However they are worded, all statements below give machine-learned estimates of the named method's results, not calculations or measurements. Some random noise has been added.

Going by ML-estimated DFT-r2SCAN, the relaxed work of separation for K-terminated cubic perovskite-structured KMgF3(001) covered first with 8.5e14 atoms/cm² of Mn and then with V(110) (remark: not checked against measurements) should be 0.34 J/m2.
Density functional theory with ML-estimated DFT-r2SCAN puts the impurity-modified work of separation for Au(111) bonded to Co2Si-structured Ni2Si(210) with B at a coverage of 1.06 ML in between (remark: not checked against measurements) at 1.33 J/m2.
Applied to wurtzite-structured ZnO(10-10) coated with Pd(111), with Cl at a dose of 9.0e14 cm^-2 at the boundary (remark: not checked against measurements), ML-estimated DFT-r2SCAN gives the relaxed interfacial work of separation as 0.22 J/m2.
ML-estimated DFT-r2SCAN relaxed work of adhesion for Zr-terminated aluminium diboride-structured ZrB2(0001) covered first with C at 6.6 atoms per nm² and then with Ag(111) (remark: not checked against measurements): about 2.04 J/m2.
The short answer is that the ML-estimated r2SCAN+rVV10 work of separation after relaxation for CoAl(110) on WSi-terminated W5Si3-structured W5Si3(110) with 13.4 atoms/nm² of F trapped beneath the film (remark: this method has passed no lab check, and failed one on pairs that react) is 1.48 J/m2.
The ML-estimated DFT-r2SCAN functional places the work of separation after relaxation for FeB-structured TiB(101) covered first with 10.4 atoms/nm² of O and then with Mg(0001) (remark: not checked against measurements) at about 1.0 J/m2.
